Surrogate-model predictions

alpha-Al2O3 in R-3c, one Nb atom in place of a host Al atom as a nearest neighbour of the In_Al substitutional defect / ML-predicted HSE06 (remark: shallow levels aren't counted) / transition level above valence band (-1/-2): 7.37 eV
baddeleyite-type HfO2, Be on Hf's site next to Mo on Hf's site / ML-predicted HSE06 / binding energy for all-neutral constituents: 4.43 eV
β-Si3N4, beryllium at a silicon site paired with a Ge_Si substitution / surrogate HSE06 / fixed-charge binding energy for Be_Si(0) + Ge_Si(0) → Be_Si–Ge_Si(0): 0.15 eV
cubic BAs in F-43m, complex of a tellurium atom occupying an arsenic site and substitutional titanium on the boron sublattice / estimated HSE06 (remark: shallow levels aren't counted) / thermodynamic +2/+1 level above the valence band: 0.34 eV
diamond cubic Si in Fd-3m, extra Si atom between lattice sites next to the Co interstitial / surrogate HSE06 / binding energy (positive if they attract) (Co_i(0) + Si_i(0) → Co_i–Si_i(0)): 1.56 eV
bulk 2H-WSe2, nearest-neighbour pair of the Fe_W substitutional defect and the H_i defect / ML-HSE06 / binding energy for Fe_W(-2) + H_i(+1) → Fe_W–H_i(-1): 1.16 eV
C in Fd-3m, nearest-neighbour pair of the Zn_C substitutional defect and one Sn atom in place of a host C atom / surrogate HSE06 / binding energy of the complex formed via Sn_C(0) + Zn_C(0) → Sn_C–Zn_C(0): 3.9 eV
HfZrO4 in Pc, Mg_Hf-Be_i complex, an ordered alloy / ML-HSE06 (remark: shallow levels aren't counted) / ε(+2/0) above the valence band maximum: 0.68 eV